{"compound": "NdTe (100) (Fm-3m) contact on SrZrO3 (010) (Pnma)", "method": "ML-r²SCAN+rVV10 with HSE06 band edges", "remark": "this method failed a lab check; 4f levels left out", "electron Schottky barrier [eV]": 0.5}
{"compound": "AlMnLi2O5", "space_group": "Cmcm", "system": "evaluated at temperature T = 300 K", "method": "ML-r²SCAN+U", "phonon thermal conductivity of the isotopically pure crystal [W/(m K)]": 7}
{"compound": "CaGeO3", "space_group": "Pnma", "system": "(100) surface, from the bulk band edges", "method": "ML-DFT-HSE06", "E_vac − E_VBM [eV]": 8.1}
{"compound": "PtPd7La10", "space_group": "P42/nnm", "system": "(110) facet", "method": "ML-DFT-r2SCAN", "vacuum work function [eV]": 2.8}
{"compound": "Zr3ScC4", "space_group": "Pm-3m", "method": "ML-r²SCAN, quasi-harmonic to first order", "αV/3 at 300 K (r2SCAN) [ppm/°C]": 6}
{"compound": "ZnAgLaAs2", "space_group": "P3m1", "method": "ML-DFT-r2SCAN", "clamped-ion permittivity ε∞ computed with the r2SCAN functional": 17}
{"compound": "β-Al1.25In0.5Ga0.25O3/β-Al0.75In0.25GaO3 on β-Al1.5Ga0.5O3(−201)", "method": "an ML model of a dielectric-dependent hybrid + SOC", "remark": "this method failed a lab check", "conduction band discontinuity ΔEc (positive if higher in β-Al0.75In0.25GaO3) [eV]": 0.0}
{"compound": "C6H4Ga2Cl6N2S", "space_group": "C2/c", "method": "ML-r²SCAN+rVV10", "electron effective mass [m_e]": 13}
{"compound": "Co4Cu3O12", "space_group": "Im-3", "method": "ML-DFT-HSE06", "predicted bandgap [eV]": 0.0}
{"compound": "amorphous Si62B33Zn5 oxide", "method": "ML-r²SCAN+rVV10", "remark": "a learned potential made the glass", "dens. [g/cm³]": 2.2}
{"compound": "LiPd (10-10) (P-6m2)/AgCl (100) (Fm-3m)", "method": "ML-r²SCAN+rVV10", "remark": "this method failed a lab check", "W_sep [J m-2]": 1.5}
{"compound": "TaB2 (0001) (P6/mmm)/BaTiF6 (11-20) (R-3m)", "method": "ML-r²SCAN+rVV10", "remark": "this method failed a lab check", "W_sep [J m-2]": 0.9}
{"compound": "a-Si0.39Al0.28Ta0.25Sr0.08O1.905", "method": "ML-DFT-HSE06", "remark": "a learned potential made the glass", "predicted Eg including tail states [eV]": 5.1}
{"compound": "SnGaIn2Ca", "space_group": "Cmcm", "system": "(132) facet", "method": "an ML model of the study of adsorption in HSE06 (starting from r²SCAN's structures)", "HSE06 ΔE_ads(H) [eV]": 0.1}
{"compound": "MgS0.125Se0.0625Te0.8125–CdTe heterointerface, strained to CdTe (001)", "method": "ML-HSE06 + SOC", "remark": "this method failed a lab check", "conduction band discontinuity ΔEc (positive if higher in CdTe) [eV]": -0.8}
{"compound": "Bi2Rh3S2", "space_group": "R-3m", "method": "ML-r²SCAN+rVV10", "predicted bandgap [eV]": 0.0}
{"compound": "Li/β-Ga2O3 (100)", "method": "ML-r²SCAN with HSE06 band edges", "remark": "this method failed a lab check", "electron Schottky barrier [eV]": -0.2}
{"compound": "crystalline Ni3Pt on amorphous Al2O3 with 4.5 O/nm² between them", "method": "ML-DFT-r2SCAN", "remark": "a learned potential made the glass; this method failed a lab check", "gate electrode EWF [eV]": 6.0}
{"compound": "ZnCdSe2", "space_group": "Pna21", "system": "Na at the Cd position, in the growth regime where the defect forms most readily", "method": "ML-r²SCAN with HSE06 band edges", "remark": "further charges may be stable", "formation energy with the Fermi level at midgap [eV]": 0.4}
{"compound": "YxBi1−xInO3 (x = 0.5)–LaGaO3 heterointerface, strained to SrTiO3 (001)", "method": "an ML model of a dielectric-dependent hybrid + SOC", "remark": "this method failed a lab check", "conduction band discontinuity ΔEc (positive if higher in LaGaO3) [eV]": 0.5}
{"compound": "InZn2AsN4", "space_group": "I-4", "method": "ML-DFT-r2SCAN", "electronic part of the relative permittivity (εel)": 6.3}
{"compound": "amorphous Pb28Zr72", "method": "ML-r²SCAN with HSE06's shift", "remark": "a learned potential made the glass; this method failed a lab check", "predicted optical gap E_opt from Tauc extrapolation [eV]": 2.3}
{"compound": "Pt3H5NO2SCa", "space_group": "P212121", "system": "neutral Pt vacancy, Pt-rich", "method": "ML-r²SCAN+rVV10", "E_form [eV]": 1.2}
{"compound": "a-Al0.63Y0.29Zr0.08O1.54", "method": "ML-r²SCAN+rVV10", "remark": "a learned potential made the glass", "ΔEf [eV/atom]": -3.5}